Surrogate-model predictions

| Compound | Theory | Remark | Schottky barrier Φn [eV] |
|---|---|---|---|
| I4/mcm CuAl2(110) on C2/c V2Se9(110) | ML-r²SCAN+rVV10 with HSE06 band edges | this method failed a lab check | 0.8 |
| cubic Al(100)/orthorhombic KCuO₂(010) Schottky contact | ML-r²SCAN+rVV10 with HSE06 band edges | this method failed a lab check | 1.6 |
| tetragonal Fe₂B(101)/cubic ZnTe(111)A Schottky contact, coincidence cell 4 | ML-r²SCAN+rVV10 with HSE06 band edges | this method failed a lab check | 1.3 |
| cubic Ta(110)/orthorhombic SrSnO₃(001) Schottky contact, coincidence cell 2 | ML-r²SCAN+rVV10 with HSE06 band edges | this method failed a lab check | -0.3 |
| rhombohedral Y₂C(0001)/orthorhombic AgCu₂PS₄(110) Schottky contact | ML-r²SCAN+rVV10 with HSE06 band edges | this method failed a lab check | 1.3 |
| cubic Cu(111)/cubic TlBr(110) Schottky contact | ML-r²SCAN+rVV10 with HSE06 band edges | this method failed a lab check | 0.1 |
| cubic La(100)/cubic BaSe(100) Schottky contact | ML-r²SCAN+rVV10 with HSE06 band edges | this method failed a lab check | 0.1 |
| Fddd TiSi2(001) on P2/c GdTaO4(010) | ML-r²SCAN+rVV10 with HSE06 band edges | this method failed a lab check; 4f levels left out | 0.8 |